Machine-learning estimates, not calculations

Within estimated r2SCAN, the +2 state of Ge atom at an interstitial site in rutile TiO2 is found to have a migration barrier of 0.91 eV.

Within ML-HSE06, the In_Al substitutional defect and substitutional Ga on the Al site side by side in θ-Al2O3 is found to have an association energy for Ga_Al(0) + In_Al(0) → Ga_Al–In_Al(0) of 0.01 eV.